Approximate values from a learned model for possibly hypothetical materials:

[ML-r²SCAN] Cr5Sb4 (I4/m): stiffness matrix element C33 = 102 GPa
[ML-r²SCAN] Ca3Pd6Bi5 (#164): stiffness matrix element C33 = 103 GPa
[ML-r²SCAN] MgIrNbTe6 (#2): stiffness matrix element C33 = 63 GPa
[ML-r²SCAN] Sc2CrGe (#11): stiffness matrix element C33 = 126 GPa
[ML-r²SCAN] Pt5La3 (#123): stiffness matrix element C33 = 169 GPa
[ML-r²SCAN] TaGaCo4Bi15 (C2/m): stiffness matrix element C33 = 101 GPa
[ML-r2SCAN+rVV10] Cr2Ag3Sn3Bi5Se4S12 (#8): stiffness matrix element C33 = 66 GPa
[ML-r²SCAN] Gd7Ta9TiO35 (#33): stiffness matrix element C33 = 317 GPa